formula & symmetry & functional & remark & result \\
\hline
Ba7V4MoO20 & P3m1 & ML-DFT (r2SCAN) & - & heat of formation -3.0 eV atom⁻¹ \\
In0.6875Ga0.3125As/In0.875Ga0.125As0.3125P0.6875 on InP(001) & - & ML-HSE06 + spin-orbit coupling & this method failed a lab check & conduction band offset of In0.875Ga0.125As0.3125P0.6875 with respect to In0.6875Ga0.3125As 0.3 eV \\